Estimates from a network trained on simulations

NaLiPdF5 in C2/c; ML-r2SCAN meta-GGA; effective mass (holes): 2.5 m0
Pb2LuTaO6 (lead lutetium tantalate) in R3; ML-r2SCAN+rVV10; effective mass (holes): 1.4 m0
Cr4TePdBr4 in C2/m; ML-r2SCAN+rVV10; effective mass (holes): 1.8 m0
Cs3K2AgSb2 in P-1; ML-r2SCAN+rVV10; effective mass (holes): 3.1 m0
Na2B12H12 (sodium dodecahydrododecaborate) in P21/c; ML-r2SCAN meta-GGA; effective mass (holes): 10 m0
RhV3O8 in Cm; ML-r2SCAN+U; effective mass (holes): 4 m0
CsMnTiBr6 in C2; ML-r2SCAN+U+rVV10; effective mass (holes): 10 m0
CsMn2V2O7Cl in Pma2; ML-r2SCAN+U; effective mass (holes): 11 m0